At the ML-r2SCAN+rVV10 and r2SCAN level, FrK2LuSb2As4Se12 [P21/m] shows a frequency of the most intense IR-active phonon of 176 cm⁻¹.
According to ML-r2SCAN meta-GGA, YNi11Si [C2/m] has a ħω_p (max) of 3.48 eV.
At the ML-r2SCAN meta-GGA level, YSc₄C₅ [I4/m, tetragonal] shows a Young's modulus of 216 GPa.
According to ML-PBEsol+U, Cs2TaSiF10 [P2] has an optical refractive index of 1.475.
According to ML-r2SCAN shifted to the HSE06 gap, Ag3PaSn2Se6 [C2/m] has a direct-transition absorption onset at α = 1 × 10⁴ cm⁻¹ of 1.63 eV.
According to ML-r2SCAN meta-GGA, LuTi₂N₂ [Amm2, orthorhombic] has a ρλ figure of merit along the worst transport axis of 26.3 ×10⁻¹⁶ Ω m².
At the ML-r2SCAN meta-GGA level, CuCo₄Te₈ [F4̄3m, cubic] shows an electronic density of states at the Fermi level N(EF) of 0.488 per eV per atom.
At the ML-r2SCAN+U shifted to the HSE06 gap level, MgGa₂FeAs₂O₁₀ [Imma, orthorhombic] shows a long-wavelength refractive index of 1.86.
According to ML-r2SCAN meta-GGA, AgMgF₆ [R3̄, rhombohedral] has a predicted volume deformation potential of the minimum direct band gap of -0.04 eV.
According to ML-r2SCAN+rVV10, NbN₂H [Pmn2₁, orthorhombic] has a cell volume per atom of 9.44 Å3/atom.
At the ML-r2SCAN+rVV10 level, MgInAlTeSe₃ [P1, triclinic] shows a predicted Eg^SOC of 2.04 eV.
According to ML-r2SCAN+rVV10, Rh(001) on MoB(112) (α-MoB structure) (remark: this method failed a lab check) has a wetting angle of 48 degrees.
At the ML-r2SCAN+rVV10 level, Si-Mg-O-N glass (cation ratio Si:Mg = 59:41, N/(N+O) = 0.83) (remark: a learned potential made the glass) shows a bond length (mean) of 1.904 angstrom.
According to ML-r2SCAN meta-GGA, LiLuTe2 [P3m1] (at 300 K) has a four-phonon scattering as a percentage of all scattering of heat-carrying phonons of 15.1.
According to ML-r2SCAN meta-GGA, ZrVFe₄B₂ [R3̄m, rhombohedral] has an energy of the lowest non-ferromagnetic order relative to the ferromagnetic state of -5 meV per magnetic atom.
According to ML-r2SCAN meta-GGA, La₃Pd₈B₆ [Imm2, orthorhombic] has an Im ε_inter at ħω = 1.25 eV of 24.6.
At the ML-r2SCAN+rVV10 level, Gd₄SnPuHf₂ [P2/m, monoclinic] shows a R(550 nm) of 49.9 %.
According to ML-r2SCAN meta-GGA, NiTa₆Sn [P4/mmm, tetragonal] has a C11 of 292 GPa.
At the ML-r2SCAN meta-GGA level, Ba₇In₁₀Ga₂₁Co₂₈Rh₇ [P3̄1c, trigonal] shows a total DOS at the Fermi energy of 0.504 per eV per atom.
At the ML-r2SCAN meta-GGA level, La₆WIn₂ [P6̄2m, hexagonal] shows a ρλ product along the best axis of 22.2 ×10⁻¹⁶ Ω m².
According to ML-r2SCAN+rVV10, C₉H₁₁AlN₂ [C2/m, monoclinic] has a band gap pressure coefficient of -127 meV/GPa.
At the ML-DD-RSH-CAM level, a titanium atom occupying a tantalum lattice site in Ca₂Ta₂O₇ [C2/m, monoclinic] (remark: further charges may be stable) shows a (0/-) CTL below the CBM of 5.27 eV.
According to ML-r2SCAN meta-GGA, Co₃Sn₃Ir₂Pd₈ [P4/nmm, tetragonal] has a real permittivity ε′ at 633 nm of -7.2.
At the ML-r2SCAN+rVV10 level, Cs₇EuGe₃Br₆F₁₆ [P1̄, triclinic] shows a mh* (∥ c) of 12.9 m₀.